Surrogate-model predictions

## monoclinic hafnium oxide, (Ag_Hf + Si_Hf) complex
surrogate HSE06 results
remark: shallow levels aren't counted
transition level above valence band (-3/-4): 5.42 eV